According to ML-r²SCAN, the lanthanum copper tin arsenide La2Cu4Sn3As (P-4m2, tetragonal) has an interband contribution to ε2 at 0.75 eV of 38.2.
At the ML-r²SCAN level, a neutral O monovacancy in strontium titanium tin oxide SrTi2SnO6 (Amm2, orthorhombic) shows a ΔM_tot per vacancy of 0.002 Bohr magnetons.
According to ML-r²SCAN+rVV10 shifted to the HSE06 gap, GdIn2Sb3P2O17 (C2/m, monoclinic) has a reciprocal dispersive power of 46.0.
According to ML-r²SCAN+rVV10, the lead zirconium selenide Pb2ZrSe4 (Pbam, orthorhombic) has a vibrational free energy at 298 K of -61 meV/atom.
At the ML-r²SCAN+U level, the magnesium iron copper oxide MgFe2CuO4 (Pca2_1, orthorhombic) (T = 300 K) shows a c-axis lattice thermal conductivity of 8.5 W/mK.
According to ML-r²SCAN, the sodium nickel oxide NaNi9O10 (P-1, triclinic) has an energy of the lowest non-ferromagnetic order relative to the ferromagnetic state of -86 meV per magnetic atom.
According to ML-HSE06, HgGeTeO6 (P-31c, trigonal) has a predicted minimum direct band gap of 2.62 eV.
At the ML-r²SCAN level, the scandium iron beryllium phosphide ScFeBeP2 (I-4m2, tetragonal) shows an interband contribution to ε2 at 2 eV of 15.5.